Estimates, from a fitted model

# ML-estimated lattice parameter a [nm]; ML-estimated Debye temperature [K]; ML-estimated room-temperature thermal conductivity [W/(cm K)]; ML-estimated volume per atom [Å³]
I-42m Cu3Sb0.87Sn0.13S4 0.548, 298, 0.0289, 19.63
R-3 GeIr6S12 0.87, 327, 0.068, 16.85
Fm-3m TiGaIn2 0.502, 309, 0.358, 19.31
P6_3mc TaMg2As3 0.481, 268, 0.0269, 21.0
Im-3m Fe0.1Mo0.9 0.69, 442, 0.348, 15.18
Fm-3m Fe0.16Ru0.84 0.354, 506, 0.54, 13.42
P4_132 Ti3Ga2O 0.68, 473, 0.0330, 13.63
Fm-3m Eu2CaOsO6 0.77, 377, 0.0369, 13.03
P4/nmm NdNi0.72Sb0.0214Bi2.1186 0.491, 185, 0.100, 25.8
Fm-3m Na2KBiF6 0.84, 282, 0.0099, 16.15
P-31c LiPdFeF6 0.506, 354, 0.0301, 11.75
P4/nmm CuBiBrO 0.395, 168, 0.0092, 20.3
Pm-3m Mn3Cu0.28Sn0.72N0.86 0.418, 370, 0.0480, 12.86